Machine-learning estimates, not calculations

When P63/mmc Dy(10-11) on P63/mmc WS2(0001) is calculated with estimated r2SCAN+rVV10 (remark: this method failed a lab check: work of separation), the work of separation is 1.46 J/m^2.
We ran estimated r2SCAN+rVV10 on P63/mmc AuSn(10-11) on P63/mmc Ti2AlC(0001) and found that its work of separation is 3.42 J/m^2.